According to ML-r2SCAN+rVV10, Sb2Te3 monolayer/HfN (100) has an unrelaxed work of separation W_sep of 1.57 J m-2.
At the ML-r2SCAN+rVV10 level, PtS2 monolayer/PdBi2 shows an unrelaxed work of separation W_sep of 0.44 J m-2.
According to ML-r2SCAN+rVV10, TiS3 monolayer/Rh (100) has an unrelaxed work of separation W_sep of 3.23 J m-2.
According to ML-r2SCAN+rVV10, InSe monolayer/RuAl (110) has an unrelaxed work of separation W_sep of 2.50 J m-2.
At the ML-r2SCAN+rVV10 level, ZrSe2 monolayer/TiS2 shows an unrelaxed work of separation W_sep of 0.24 J m-2.
At the ML-r2SCAN+rVV10 level, PdSe2 monolayer/Os (10-10) shows an unrelaxed work of separation W_sep of 4.60 J m-2.
According to ML-r2SCAN+rVV10, GaSe monolayer/Au (100) has an unrelaxed work of separation W_sep of 0.55 J m-2.
At the ML-r2SCAN+rVV10 level, WSSe monolayer (S side down)/Al (110) shows an unrelaxed work of separation W_sep of 0.59 J m-2.
According to ML-r2SCAN+rVV10, MoSe2 monolayer/TiN (100) has an unrelaxed work of separation W_sep of 0.73 J m-2.
According to ML-r2SCAN+rVV10, phosphorene monolayer/graphite has an unrelaxed work of separation W_sep of 0.34 J m-2.
According to ML-r2SCAN+rVV10, InSe monolayer/W (100) has an unrelaxed work of separation W_sep of 4.95 J m-2.
According to ML-r2SCAN+rVV10, MoSSe monolayer (S side down)/TiN (100) has an unrelaxed work of separation W_sep of 0.82 J m-2.
According to ML-r2SCAN+rVV10, GaTe monolayer/Fe (110) has an unrelaxed work of separation W_sep of 1.20 J m-2.
At the ML-r2SCAN+rVV10 level, HfSe2 monolayer/PdTe2 shows an unrelaxed work of separation W_sep of 0.26 J m-2.
According to ML-r2SCAN+rVV10, ZrS2 monolayer/ZrSiTe has an unrelaxed work of separation W_sep of 0.26 J m-2.
According to ML-r2SCAN+rVV10, WSi2N4 monolayer/Pt (100) has an unrelaxed work of separation W_sep of 0.59 J m-2.
According to ML-r2SCAN+rVV10, PdSe2 monolayer/1T-TaSe2 has an unrelaxed work of separation W_sep of 0.28 J m-2.
According to ML-r2SCAN+rVV10, MoSi2N4 monolayer/Sn (100) has an unrelaxed work of separation W_sep of 0.32 J m-2.
According to ML-r2SCAN+rVV10, monolayer WSi2N4 on RuO2(110) has an unrelaxed work of separation W_sep of 0.41 J m-2.
According to ML-r2SCAN+rVV10, GaS monolayer/Ti (0001) has an unrelaxed work of separation W_sep of 5.99 J m-2.
At the ML-r2SCAN+rVV10 level, ZrSe3 monolayer/AuIn2 (111) shows an unrelaxed work of separation W_sep of 0.88 J m-2.
At the ML-r2SCAN+rVV10 level, monolayer WSe2 on RuO2(110) shows an unrelaxed work of separation W_sep of 0.42 J m-2.
According to ML-r2SCAN+rVV10, MoSSe monolayer (Se side down)/Ir (110) has an unrelaxed work of separation W_sep of 1.68 J m-2.
According to ML-r2SCAN+rVV10, h-BN monolayer/Ta2Se has an unrelaxed work of separation W_sep of 0.30 J m-2.
At the ML-r2SCAN+rVV10 level, PbI2 monolayer/RuO2 (110) shows an unrelaxed work of separation W_sep of 0.29 J m-2.
According to ML-r2SCAN+rVV10, InSe monolayer/RhTe2 has an unrelaxed work of separation W_sep of 0.29 J m-2.
According to ML-r2SCAN+rVV10, PdS2 monolayer/ZrSiTe has an unrelaxed work of separation W_sep of 0.27 J m-2.
At the ML-r2SCAN+rVV10 level, PdS2 monolayer/ZrSiSe shows an unrelaxed work of separation W_sep of 0.28 J m-2.
At the ML-r2SCAN+rVV10 level, monolayer HfS2 on In(001) shows an unrelaxed work of separation W_sep of 0.45 J m-2.
According to ML-r2SCAN+rVV10, MoTe2 monolayer/Ga (010) has an unrelaxed work of separation W_sep of 0.64 J m-2.
According to ML-r2SCAN+rVV10, Sb2Te3 monolayer/Ru (10-10) has an unrelaxed work of separation W_sep of 3.45 J m-2.
According to ML-r2SCAN+rVV10, MoSe2 monolayer/W (111) has an unrelaxed work of separation W_sep of 1.73 J m-2.